melt-quenched amorphous SiAlScOxNy (Si:Al:Sc = 53:29:18, O:N = 82:18) by ML-r²SCAN (remark: a learned potential made the glass) -> predicted gap with tail states 3.41 eV
amorphous Si67Sc33 oxynitride with 18% N by ML-r²SCAN (remark: a learned potential made the glass) -> predicted gap with tail states 3.42 eV